Task: estimate the ML-r2SCAN meta-GGA result for tetragonal PdW<sub>2</sub>Ta in P4/nmm, tetragonal.
Answer: largest principal value of ω<sub>p</sub> 5.01 eV

Task: estimate the ML-r2SCAN meta-GGA result for Sc4RhGa3 in P4/mmm.
Answer: largest principal value of ω<sub>p</sub> 3.74 eV

Task: estimate the ML-r2SCAN meta-GGA result for orthorhombic Ni<sub>3</sub>BeHf<sub>3</sub>YB<sub>3</sub> in Imm2, orthorhombic.
Answer: largest principal value of ω<sub>p</sub> 4.08 eV

Q: What does ML-r2SCAN meta-GGA give for orthorhombic Cu<sub>5</sub>Pt<sub>6</sub>Mn in Immm, orthorhombic?
A: The largest principal value of ω<sub>p</sub> is 4.80 eV.

Q: What does ML-r2SCAN meta-GGA give for tetragonal Cu<sub>2</sub>SrAs<sub>2</sub> in I4/mmm, tetragonal?
A: The largest principal value of ω<sub>p</sub> is 4.14 eV.

Q: What does ML-r2SCAN meta-GGA give for trigonal Ag<sub>3</sub>Zn<sub>4</sub>Al<sub>6</sub>Lu<sub>3</sub>C<sub>7</sub> in P-3m1, trigonal?
A: The largest principal value of ω<sub>p</sub> is 4.18 eV.

Q: What does ML-r2SCAN meta-GGA give for monoclinic Al<sub>7</sub>Ir<sub>2</sub>Cu<sub>2</sub> in C2/m, monoclinic?
A: The largest principal value of ω<sub>p</sub> is 4.85 eV.

Task: estimate the ML-r2SCAN meta-GGA result for monoclinic In<sub>2</sub>AuPd<sub>6</sub> in C2/m, monoclinic.
Answer: largest principal value of ω<sub>p</sub> 6.06 eV

Q: What does ML-r2SCAN meta-GGA give for tetragonal Zn<sub>2</sub>Ni<sub>3</sub>Si in P4/mmm, tetragonal?
A: The largest principal value of ω<sub>p</sub> is 6.44 eV.

Q: What does ML-r2SCAN meta-GGA give for hexagonal HfNbSiSn in P6<sub>3</sub>mc, hexagonal?
A: The largest principal value of ω<sub>p</sub> is 4.08 eV.

Task: estimate the ML-r²SCAN+rVV10 result for trigonal SrBaTe in P3m1, trigonal.
Answer: largest principal value of ω<sub>p</sub> 1.04 eV

Task: estimate the ML-r2SCAN meta-GGA result for tetragonal Ga<sub>2</sub>Ni<sub>2</sub>Ce in P4/nmm, tetragonal.
Answer: largest principal value of ω<sub>p</sub> 4.09 eV